ML estimates for possibly hypothetical materials (not simulated directly):

We ran ML-r2SCAN+rVV10 on CuGa2SbTe2 (I-4m2) (absolute temperature 300 K) and found that its median τ_ph (heat carriers) is 62 ps. When YBi3Cr4O12 (Pm) (at 300 K) is calculated with ML-r2SCAN+U, the median τ_ph (heat carriers) is 13.4 ps. We ran ML-r²SCAN on Na2CN2 (C2/m) (absolute temperature 300 K) and found that its median τ_ph (heat carriers) is 2.59 ps. We ran ML-r²SCAN on Ba2ZrSnO6 (P-3m1) (absolute temperature 300 K) and found that its median τ_ph (heat carriers) is 4.6 ps. When RbAu(SeO4)2 (C2/m) (absolute temperature 300 K) is calculated with ML-r²SCAN, the median τ_ph (heat carriers) is 1.63 ps. We ran ML-r²SCAN on Li2Ag3As5S10 (P3) (at 300 K) and found that its median τ_ph (heat carriers) is 7.5 ps. When ordered Zn0.5Mg0.5F2 (Cmmm) (absolute temperature 300 K) is calculated with ML-r2SCAN+U, the median τ_ph (heat carriers) is 5.0 ps. When Ba2SrCaCl8 (P21) (at 300 K) is calculated with ML-r²SCAN, the median τ_ph (heat carriers) is 5.3 ps. We ran ML-r²SCAN on Li6MgH8 (Fm-3m) (absolute temperature 300 K) and found that its median τ_ph (heat carriers) is 4.8 ps. When Tl3ZnGeBi3Se9 (C2/c) (absolute temperature 300 K) is calculated with ML-r²SCAN, the median τ_ph (heat carriers) is 6.7 ps. When BaCa2(PO4)2 (R-3) (absolute temperature 300 K) is calculated with ML-r²SCAN, the median τ_ph (heat carriers) is 2.73 ps. We ran ML-r²SCAN on La6MgGe2Se14 (P3) (absolute temperature 300 K) and found that its median τ_ph (heat carriers) is 15.1 ps. We ran ML-r2SCAN+rVV10 on LiSnAsS5 (Pbam) (absolute temperature 300 K) and found that its median τ_ph (heat carriers) is 6.9 ps. We ran ML-r²SCAN on MgZn2As2 (P-3m1) (absolute temperature 300 K) and found that its median τ_ph (heat carriers) is 5.4 ps. When AlTaO4 (P2/c) (absolute temperature 300 K) is calculated with ML-r²SCAN, the median τ_ph (heat carriers) is 13.4 ps. When Sr2Ta2O7 (Cmcm) (absolute temperature 300 K) is calculated with ML-r²SCAN, the median τ_ph (heat carriers) is 3.81 ps. When HoPS (Pnma) (absolute temperature 300 K) is calculated with ML-r²SCAN, the median τ_ph (heat carriers) is 12.4 ps. When Th5N4H8 (C2/c) (absolute temperature 300 K) is calculated with ML-r²SCAN, the median τ_ph (heat carriers) is 29.5 ps. When MgSeO4 (Cmcm) (absolute temperature 300 K) is calculated with ML-r2SCAN+U, the median τ_ph (heat carriers) is 7.1 ps. When La3ZnAsS7 (P6_3) (absolute temperature 300 K) is calculated with ML-r²SCAN, the median τ_ph (heat carriers) is 11.8 ps. We ran ML-r²SCAN on HfZnTe4O12 (Cm) (absolute temperature 300 K) and found that its median τ_ph (heat carriers) is 7.5 ps. When Ba6ZrBi3As3 (P21/c) (at 300 K) is calculated with ML-r²SCAN, the median τ_ph (heat carriers) is 11.2 ps. When Na3VAs2P6O24 (C2/m) (absolute temperature 300 K) is calculated with ML-r2SCAN+U, the median τ_ph (heat carriers) is 1.62 ps. We ran ML-r2SCAN+U on RbBaFeO3 (Cmce) (absolute temperature 300 K) and found that its median τ_ph (heat carriers) is 2.66 ps. When CdUPuO6 (P-31c) (absolute temperature 300 K) is calculated with ML-r²SCAN, the median τ_ph (heat carriers) is 9.1 ps. When Ba3Mg4Nb2Al2N10 (P2_1/m) (absolute temperature 300 K) is calculated with ML-r2SCAN+rVV10, the median τ_ph (heat carriers) is 17.7 ps. We ran ML-r2SCAN+U on GeVO4 (Cm) (at 300 K) and found that its median τ_ph (heat carriers) is 10.2 ps. When Li13Te2Br6O9 (R-3m) (at 300 K) is calculated with ML-r²SCAN, the median τ_ph (heat carriers) is 6.7 ps. We ran ML-r2SCAN+rVV10 on AgAlTeSe (P-1) (at 300 K) and found that its median τ_ph (heat carriers) is 10.6 ps. We ran ML-r2SCAN+rVV10 on Sr2CaGe2Te3Se5 (P-1) (absolute temperature 300 K) and found that its median τ_ph (heat carriers) is 4.8 ps. We ran ML-r2SCAN+U on MoPO4 (Cmcm) (absolute temperature 300 K) and found that its median τ_ph (heat carriers) is 22.3 ps. When PtSc2S4 (P2_1/c) (absolute temperature 300 K) is calculated with ML-r²SCAN, the median τ_ph (heat carriers) is 10.7 ps.